Calculated results with some random noise added

{"formula": "monoclinic HfO2", "sg": "P21/c", "case": "Mg on Hf's site next to N on O's site", "xc": "approximate HSE06", "(+/0) donor level above the valence band [eV]": 3.18}
{"formula": "4H-silicon carbide", "sg": "P6₃mc, #186", "case": "B–C defect pair (B_Si–Cᵢ)", "xc": "approximate HSE06", "(+/0) donor level above the valence band [eV]": 1.86}